Rough figures, taken from calculations and perturbed at random.

For the hole barrier from the lower sheet into the upper for PbI2 on GaSe (remark: this method failed a lab check: barrier for holes), the approximate r²SCAN+rVV10 with HSE06 band edges value is 1.09 eV.
The short answer is that the approximate r²SCAN+rVV10 with HSE06 band edges hole barrier from the lower sheet into the upper for a LaOI/HfS2 van der Waals heterostructure (remark: this method failed a lab check: barrier for holes) is about 0.69 eV.
Density functional theory with approximate r²SCAN+rVV10 with HSE06 band edges puts the hole barrier from the lower sheet into the upper for a LaOBr/HfS2 van der Waals heterostructure (remark: this method failed a lab check: barrier for holes) at about 1.33 eV.
Going by approximate r²SCAN+rVV10 with HSE06 band edges, the hole barrier from the lower sheet into the upper for a SnS2/In2Se3-oct van der Waals heterostructure (remark: this method failed a lab check: barrier for holes) should be about -0.17 eV.
Modelling an InSe/MoSeTe van der Waals heterostructure (remark: this method failed a lab check: barrier for holes) with approximate r²SCAN+rVV10 with HSE06 band edges, one finds that the hole barrier from the lower sheet into the upper is 1.08 eV.
